Surrogate-model predictions

Calculations on a single Ge atom replacing Hf directly beside a single Ca atom replacing Hf in HfZrO4 (Pc) (an ordered alloy) with ML-estimated HSE06 (remark: shallow levels aren't counted) yield a -2/-4 thermodynamic level (from VBM) of 4.55 eV.
With ML-predicted HSE06, we obtain for the 1NN complex of the As_O substitutional defect with the Sc_Si substitutional defect in zircon, ZrSiO4 (remark: shallow levels aren't counted) a +2/+1 thermodynamic level (from VBM) of 2.32 eV.
Calculations on Se replacing an As atom paired with an extra, interstitial K atom in zinc-blende GaAs (F-43m) with ML-predicted HSE06 (remark: shallow levels aren't counted) yield a +2/0 charge-state transition energy above the VBM of 1.21 eV.
With estimated HSE06, we obtain for the Li interstitial paired with interstitial F at nearest-neighbour distance in silicon (remark: shallow levels aren't counted) a (+2/0) level measured from the valence band maximum of 0.29 eV.
Calculations on Ti occupying one Zn site as a nearest neighbour of an extra H atom between lattice sites in wurtzite ZnO (P63mc) with estimated HSE06 (remark: shallow levels aren't counted) yield a (+3/+2) level measured from the valence band maximum of 1.92 eV.
With ML-predicted HSE06, we obtain for Sc on B's site next to interstitial F in bulk hexagonal BN (remark: shallow levels aren't counted) a thermodynamic charge transition level (+1/0) from the valence band of 1.15 eV.
With estimated HSE06, we obtain for the nearest-neighbour configuration of the Ni interstitial and O occupying one N site in wurtzite AlN (remark: shallow levels aren't counted) a transition level above valence band (0/-1) of 5.04 eV.
Calculations on In at a Si site paired with Sn on the Si site in β-Si3N4 with surrogate HSE06 (remark: shallow levels aren't counted) yield a transition level above valence band (0/-1) of 0.6 eV.
Calculations on In on Ge's site next to Sn on Ge's site in rutile GeO2 with ML-predicted HSE06 (remark: shallow levels aren't counted) yield a transition level for +1/0 relative to the VBM of 0.02 eV.
Calculations on a complex of a Be_Hf substitution and a Ta_Hf substitution in monoclinic HfO2 (P21/c) with ML-HSE06 (remark: shallow levels aren't counted) yield a -2/-3 thermodynamic level (from VBM) of 5.54 eV.
With ML-predicted HSE06, we obtain for N on the O sublattice adjacent to the Li interstitial in cassiterite (SnO2) (remark: shallow levels aren't counted) a ε(+6/+5) − E_V of 0.34 eV.
With ML-predicted HSE06, we obtain for a complex of Ge on the Si site and a missing O atom in hafnon (HfSiO4) (remark: shallow levels aren't counted) a location of ε(+2/0) above the valence band edge of 2.81 eV.